the SrS(100) [Fm3̄m]/BaO₂H₂(001) [P2₁/c] heterointerface was studied in ML-r²SCAN+rVV10 with HSE06 band edges, where its VBM of SrS relative to BaO₂H₂ equals 1.88 eV.
Within ML-DFT-HSE06, a Gd-for-Hf substitution (Gd_Hf) in Hf₃N₄ (hafnium(IV) nitride) in I4̄3d, no. 220 (remark: further charges may be stable; 4f levels left out) is found to have a (0/−) acceptor level above the valence band of 0.00 eV.
monolayer ZrNCl on TiS2 was studied in ML-r²SCAN+rVV10 with HSE06 band edges (remark: this method failed a lab check), where its Φ_Bn equals 1.37 eV.
Within ML-r²SCAN+rVV10, the (221) surface of Ba3Zr2S7 in Cmmm is found to have an ionisation energy of 5.08 eV.
Within ML-r²SCAN+rVV10 with HSE06 band edges, Ti(101̄1) [P6₃/mmc]/CaO₂(001) [I4/mmm] (remark: this method failed a lab check) is found to have a Φ_Bn of 2.13 eV.
Zr dissolved in Ni at 750 K was studied in ML-DFT-r2SCAN, where its GB segregation free energy equals -1.12 eV.
intermetallic AcMg₂Sc₅Al₂ in Fm3̄m, no. 225 was studied in ML-DFT-r2SCAN, where its shear elastic modulus equals 33.6 GPa.
Within ML-HSE06+SOC, the junction between SiGe (90.625% Ge) and AlGaAs (75% Al) (substrate: GaAs(001)) (remark: this method failed a lab check) is found to have a CBM of Al₀.₇₅Ga₀.₂₅As relative to Si₀.₀₉₃₇₅Ge₀.₉₀₆₂₅ of 0.12 eV.
Within ML-DFT-r2SCAN, crystalline Cr3Hf on amorphous Al2O3 (remark: a learned potential made the glass; this method failed a lab check) is found to have an effective work function of 3.62 eV.
Within ML-DFT-r2SCAN, CuBeSi3As5 in P-1 (temperature: 300) is found to have an isotope-pure κ_ph at T = 300 K, averaged over directions (BTE, r2SCAN) of 24.3 W/(m K).
Within ML-DFT-r2SCAN, the Li–Sb antisite pair in Li₃SbO₄ (lithium orthoantimonate) in I4̄3m, no. 217 (charge: 0) is found to have an E_f (close antisite pair) of 2.95 eV.
intermetallic ScRhAl(101) surface in Imma, no. 74 was studied in ML-DFT-r2SCAN, where its surface energy σ equals 1.76 J/m².
single-layer TiS₃ supported on Ta(111) was studied in ML-r²SCAN+rVV10 with HSE06 band edges (remark: this method failed a lab check), where its Φ_Bn equals 0.01 eV.
Within ML-DFT-r2SCAN, Mn dissolved in Co at 450 K is found to have a GB segregation free energy of -0.26 eV.
K4YThN3O13 in R3 was studied in ML-DFT-r2SCAN, where its shear elastic modulus equals 19.0 GPa.
The (101) surface of MgHfN2 in I41/amd (from the bulk band edges) was studied in ML-DFT-HSE06, where its ionisation energy equals 4.56 eV.